Estimates, from a fitted model

ML-estimated band gap [eV]:
Sr<sub>5</sub>Cd<sub>0.2</sub>Ba<sub>0.8</sub>In<sub>6</sub>Se<sub>15</sub>: 2.25
CeK<sub>2</sub>As<sub>2</sub>O<sub>8</sub>: 2.67
HgCs<sub>2</sub>Si<sub>3</sub>Se<sub>8</sub>: 2.42
LiSmO<sub>2</sub> (lithium samarium oxide): 5.35
Zr<sub>2</sub>Pt<sub>2</sub>In<sub>0.8</sub>Sn<sub>0.2</sub>Bi: 0.72
Ti2Zn(PO5)2: 3.40
AgDy0.1Bi1.9I7: 1.66
Mg3Sb2S8: 2.17
EuHgSnS<sub>3.25</sub>O<sub>0.75</sub>: 2.07
Sn0.1In0.9N: 1.19
AgH8C6ON2: 2.77
Na2ZnSi2S6: 3.72
CoO0.99Se0.01: 2.93
OsVS: 0.43
K<sub>1.9</sub>Cs<sub>0.1</sub>PtBr<sub>4</sub> (potassium cesium platinum bromide): 1.87
Ca<sub>0.4</sub>Eu<sub>0.6</sub>F<sub>2</sub> (calcium europium fluoride): 4.11
Er<sub>0.2</sub>Tm<sub>0.8</sub>Ni<sub>0.96</sub>Sb (erbium thulium nickel antimonide): 0.15
Al<sub>4</sub>SnSe<sub>7</sub> (aluminum tin selenide): 2.94
Mg6Cr6S17: 1.47
N0.7B0.3: 4.42
NaCe<sub>3</sub>BiTe<sub>8</sub> (sodium cerium bismuth telluride): 0.37
MgGa<sub>1.98</sub>Al<sub>0.02</sub>S<sub>4</sub> (magnesium gallium aluminum sulfide): 3.51
Hg<sub>0.53</sub>Cd<sub>0.47</sub>Br<sub>2</sub> (mercury cadmium bromide): 3.45
Hf<sub>3</sub>CoF<sub>15</sub> (hafnium cobalt fluoride): 4.40